ML-r²SCAN on a learned potential's paths gives migration of the Al vacancy in La3Zn9Al2 (space group Immm) (path: the easiest) an activation barrier for hopping of 1.24 eV.